Compound & Space group & System & Theory & Remark & Result \\
\hline
cubic PtIn$_2$ (111) on hexagonal LiO (10-10), coincidence cell 3 & - & - & ML-r2SCAN+rVV10 & this method failed a lab check & work per unit area to separate the interface into two free surfaces 0.71 J m⁻² \\
CdGaAsSe & R3m, no. 160 & Ga$_{\mathrm{Cd}}$ & ML-r2SCAN+rVV10 with HSE06 band edges & further charges may be stable & (0/-) CTL above the VBM 1.42 eV \\
Rb4NaVMoO4F8 & Pmm2 & (110) surface & ML-r2SCAN+rVV10 & - & surface energy σ 0.36 J m⁻² \\
KMnInCl$_4$ & P1, no. 1 & - & ML-r2SCAN+U+rVV10 & - & incompressibility 16.1 GPa \\
SnO$_2$-ZnO-SiO$_2$-WO$_3$ glass (26 mol% ZnO, 25 mol% SiO$_2$ and 18 mol% WO$_3$, balance SnO$_2$) & - & - & ML-r2SCAN+rVV10 & a learned potential made the glass & mass density 5.29 g/cm³ \\
Te$_{39}$Ge$_{36}$Ga$_{18}$S$_7$ glass & - & - & ML-r2SCAN+rVV10 & a learned potential made the glass & formation energy -0.10 eV/atom \\
Sr$_4$P$_6$O$_{19}$ & P-1, no. 2 & - & ML-DFT (r2SCAN) & without LO-TO splitting & highest optical phonon frequency at Γ 1280 cm-1 \\
omega-Hf & - & dilute solid solution of silicon & ML-DFT (r2SCAN) & - & enthalpy of solution from the pure element -0.58 eV \\